Machine-learning estimates, not calculations

Crystal & Method & Remark & W_sep [J m-2] \\
\hline
Sn (110) deposited on RuB2 (001) & ML-r2SCAN+rVV10 & - & 2.48 \\
CuSe2 (010) deposited on Sc4C3 (110) & ML-r2SCAN+rVV10 & this method failed a lab check: work of separation & 3.7 \\
P63/mmc Zr(0001) on Fd-3m LaMg2(100) & ML-r2SCAN+rVV10 & - & 2.31 \\
Cu2ZnGeSe4 (001) deposited on ilmenite-type CaSnO3 (10-14) & ML-r2SCAN+rVV10 & - & 0.64 \\